# Properties predicted by machine learning for known or invented materials (not calculations)

With ML-r2SCAN meta-GGA, we obtain for the (0001) surface of In8W7Se15S7 in P3 an E_vac − E_VBM of 5.03 eV. With ML-r2SCAN meta-GGA, we obtain for the (010) surface of Cs8Sc7BiC16O48 in P21 an E_vac − E_VBM of 5.67 eV. With ML-r2SCAN meta-GGA, we obtain for the (10-1) surface of SrNdGaTiO6 in C2/c (remark: 4f levels left out) an E_vac − E_VBM of 6.32 eV. With ML-r2SCAN+U, we obtain for the (10-1) surface of NiMoO3 in C2 an E_vac − E_VBM of 5.21 eV. With ML-r2SCAN+rVV10, we obtain for a (131)-oriented YAuSnS3 surface in No. 63 an E_vac − E_VBM of 5.14 eV. With ML-r2SCAN+rVV10, we obtain for a (01-12)-oriented TiSrF6 surface in No. 148 an E_vac − E_VBM of 9.69 eV. Calculations on a (010)-oriented ZnH2P2O7 surface in No. 15 with ML-r2SCAN+D4 yield an E_vac − E_VBM of 8.35 eV. With ML-r2SCAN meta-GGA, we obtain for a (100)-oriented Ag2MnCO2F6 surface in No. 12 an E_vac − E_VBM of 6.83 eV. With ML-DFT (PBEsol), we obtain for a (130)-oriented NiAl2O4 surface in No. 62 an E_vac − E_VBM of 5.30 eV. With ML-r2SCAN meta-GGA, we obtain for a (130)-oriented HfZrTa4O8N4 surface in No. 12 an E_vac − E_VBM of 6.11 eV. With ML-r2SCAN+rVV10, we obtain for the (100) surface plane of LaReO4(SeO3) in No. 29 an E_vac − E_VBM of 7.81 eV. With ML-r2SCAN+rVV10, we obtain for a (10-2)-oriented CuC6Li4N6H4 surface in No. 14 an E_vac − E_VBM of 5.80 eV. Calculations on a (101)-oriented Cs5KHf2O7 surface in No. 2 with ML-r2SCAN meta-GGA yield an E_vac − E_VBM of 3.15 eV. With ML-r2SCAN+rVV10, we obtain for a (001)-oriented RbBaNbS4 surface in No. 62 an E_vac − E_VBM of 5.03 eV. Calculations on a (120)-oriented RbCa2NbSiSe7 surface in No. 84 with ML-r2SCAN+rVV10 yield an E_vac − E_VBM of 5.03 eV. Calculations on the (100) surface of RbBiSe2 in C2/c with ML-r2SCAN+rVV10 yield an E_vac − E_VBM of 4.75 eV.